Estimated by a model fitted to DFT

We ran estimated r2SCAN+rVV10 on bcc Nb (110) on top of rhombohedral ZnSnF6 (01-12) (remark: this method failed a lab check: work of separation) and found that its separation work is 2.4 J/m^2.
We ran estimated r2SCAN+rVV10 on fcc Al (110) on top of cubic FeNi3 (110) and found that its separation work is 4.4 J/m^2.
We ran estimated r2SCAN+rVV10 on orthorhombic TcP3 (100) on top of rhombohedral Ga2O3 (10-11) and found that its separation work is 1.6 J/m^2.
When orthorhombic Co2Si (100) on top of cubic Rb2PbCl6 (100) is calculated with estimated r2SCAN+rVV10 (remark: this method failed a lab check: work of separation), the separation work is 0.7 J/m^2.
When oP10-CrB4 (101) on top of cubic LuS (100) is calculated with estimated r2SCAN+rVV10, the separation work is 2.6 J/m^2.
When tetragonal CoPt (001) on top of cubic Cu3Au (100) is calculated with estimated r2SCAN+rVV10, the separation work is 4.6 J/m^2.
We ran estimated r2SCAN+rVV10 on hexagonal ZnS (0001)B on top of scheelite CaWO4 (112) and found that its separation work is 0.6 J/m^2.
When orthorhombic perovskite NaMgF3 (001) on top of tetragonal Ga2AsP (112) [zincblende (110)] is calculated with estimated r2SCAN+rVV10, the separation work is 0.8 J/m^2.
When tetragonal CoPt (100) on top of hexagonal LaGa2 (10-11) is calculated with estimated r2SCAN+rVV10, the separation work is 3.4 J/m^2.
When hexagonal Ti2InN (10-10) on top of MAX-phase Ti2AlN (10-10) is calculated with estimated r2SCAN+rVV10, the separation work is 4 J/m^2.
We ran estimated r2SCAN+rVV10 on rutile RuO2 (101) on top of fcc Au (111) and found that its separation work is 1 J/m^2.
When antiperovskite Ti3InN (111) on top of bcc Na (100) is calculated with estimated r2SCAN+rVV10, the separation work is 1.1 J/m^2.
When orthorhombic Sr2Sn (001) on top of orthorhombic perovskite NaMgF3 (010) is calculated with estimated r2SCAN+rVV10, the separation work is 0.6 J/m^2.
We ran estimated r2SCAN+rVV10 on C15 NdMg2 (111) on top of orthorhombic Nb3B4 (001) and found that its separation work is 2.9 J/m^2.
When La (111) bonded to cubic perovskite-type SrMoO3 (110) is calculated with estimated r2SCAN+rVV10 (remark: this method has passed no lab check, and failed one on pairs that react), the ideal work of separation (W_sep) is 2.6 J/m^2.
When Y (0001) bonded to rhenium diboride-type ReB2 (10−10) is calculated with estimated r2SCAN+rVV10 (remark: this method has passed no lab check, and failed one on pairs that react), the ideal work of separation (W_sep) is 4 J/m^2.